Machine-learning estimates, not calculations

Formula & Symmetry & Case & Functional & Remark & Result \\
\hline
LiTaO$_{3}$ & R3c & migration of the S$_{\mathrm{O}}$–V$_{\mathrm{O}}$ pair, rhombohedral, q = +2 & ML-predicted r2SCAN & - & migration barrier 2.13 eV \\
CaF2 & Fm-3m & Cl on F's site next to W on Ca's site & ML-HSE06 & shallow levels aren't counted & transition level above valence band (+1/0) 6.56 eV \\
ordered Hf$_{0.5}$Zr$_{0.5}$O$_{2}$ & Pc & Na$_{\mathrm{i}}$–Sr$_{\mathrm{Hf}}$ complex, chemically ordered alloy & surrogate HSE06 & shallow levels aren't counted & transition level above valence band (+2/+1) 0.54 eV \\
Si$_{3}$N$_{4}$ & P6$_{3}$/m & Hf interstitial migration, β-phase, q = 0 & ML-estimated r2SCAN & - & migration barrier 0.68 eV \\
wurtzite ZnO & P63mc & Zn on O's site next to interstitial Cr & ML-predicted HSE06 & shallow levels aren't counted & transition level below conduction band (+4/+2) 1.7 eV \\
ZrSiO$_{4}$ & I4$_{1}$/amd & Ge interstitial migration, zircon-type, q = 0 & ML-estimated r2SCAN & - & migration barrier 0.41 eV \\
h-BN & - & V$_{\mathrm{N}}$–Br$_{\mathrm{N}}$ complex & surrogate HSE06 & - & binding energy (positive if they attract) (between neutral defects) 1.83 eV \\
alpha-SnO & - & Ti$_{\mathrm{Sn}}$–Ga$_{\mathrm{Sn}}$ complex & estimated HSE06 & shallow levels aren't counted & transition level above valence band (0/-1) 0.23 eV \\
Ag & - & F interstitial migration & ML-predicted r2SCAN & - & migration barrier 0.3 eV \\
GaAs & - & vanadium in an interstitial position paired with substitutional Se on the As site & estimated HSE06 & shallow levels aren't counted & transition level above valence band (+2/+1) 0.78 eV \\
BeO & P6$_{3}$mc & Ti interstitial migration, wurtzite, q = +2 & ML-predicted HSE06 & - & migration barrier 1.28 eV \\
SrTiO3 & I4/mcm & Ni migration by the interstitial mechanism, tetragonal, charge +2 & ML-estimated HSE06 & - & migration barrier 1.99 eV \\